Output of a DFT surrogate (not first-principles results).

an ML model of a dielectric-dependent hybrid+SOC predicts that the β-Ga₁.₅In₀.₅O₃–β-Ga₀.₇₅Al₁.₂₅O₃ heterointerface, (2̄01) orientation, at the in-plane lattice constant of β-Ga₂O₃ (remark: this method failed a lab check) has a conduction band offset E_c(second layer) − E_c(first layer) of 1.21 eV.
an ML model of a dielectric-dependent hybrid+SOC gives the Ca₀.₅Sr₀.₅ZrO₃–NaSb₀.₅Ta₀.₅O₃ heterointerface, (001) orientation, at the in-plane lattice constant of AgNbO₃ (remark: this method failed a lab check) a conduction band offset E_c(second layer) − E_c(first layer) of -1.01 eV.
an ML model of a dielectric-dependent hybrid+SOC predicts that the β-Al₁.₂₅In₀.₅Ga₀.₂₅O₃–β-Ga₁.₅In₀.₅O₃ heterointerface, (010) orientation, at the in-plane lattice constant of β-Al₀.₅Ga₁.₅O₃ (remark: this method failed a lab check) has a conduction band offset E_c(second layer) − E_c(first layer) of -0.91 eV.
an ML model of a dielectric-dependent hybrid+SOC predicts that the BaGe₀.₅Ti₀.₅O₃–NaSbO₃ heterointerface, (001) orientation, at the in-plane lattice constant of KTa₀.₂₅Nb₀.₇₅O₃ (remark: this method failed a lab check) has a conduction band offset E_c(second layer) − E_c(first layer) of -2.12 eV.